Machine-learning estimates, not calculations

ML-r2SCAN+rVV10 predicts that Se(10-10) deposited on ZnSnP$_2$(110) has a separation work of 0.4 J m⁻².

ML-r2SCAN+rVV10 predicts that the Ni(111)/B-terminated MgB$_2$(0001) interface (remark: this method has passed no lab check, and failed one on pairs that react) has an ideal work of separation (W$_{sep}$) of 5.08 J m⁻².

ML-r2SCAN+rVV10 predicts that PtAl(111) deposited on TiS$_2$(0001) (remark: this method failed a lab check: work of separation) has a separation work of 1.32 J m⁻².

ML-r2SCAN+rVV10 gives Pm-3m TlCl(100) on I-4 Cu2ZnGeTe4(001) a separation work of 0.29 J m⁻².

ML-r2SCAN+rVV10 predicts that TaB$_2$(10-12) deposited on NdTe(100) has a separation work of 2.17 J m⁻².

ML-r2SCAN+rVV10 gives TiSb$_2$(110) deposited on NdSb(100) a separation work of 1.07 J m⁻².

ML-r2SCAN+rVV10 predicts that NbAu$_2$(10-10) deposited on Na$_3$Sb(10-10) (remark: this method failed a lab check: work of separation) has a separation work of 1.61 J m⁻².

ML-r2SCAN+rVV10 predicts that SrAg$_5$(11-21) deposited on NbAu$_2$(10-11) has a separation work of 2.38 J m⁻².

ML-r2SCAN+rVV10 predicts that Pd$_7$Se$_4$(010) deposited on TiSi$_2$(001) [Cmcm] has a separation work of 2.78 J m⁻².

ML-r2SCAN+rVV10 gives TiSi$_2$(111) [Fddd] deposited on monoclinic Al$_2$O$_3$(100) (remark: this method failed a lab check: work of separation) a separation work of 0.33 J m⁻².

ML-r2SCAN+rVV10 gives P63/mmc Na3Sb(10-10) on R3m Sb2TeSe2(0001) a separation work of 0.32 J m⁻².

ML-r2SCAN+rVV10 gives TaIr$_3$(100) deposited on RbF(100) (remark: this method failed a lab check: work of separation) a separation work of 1.05 J m⁻².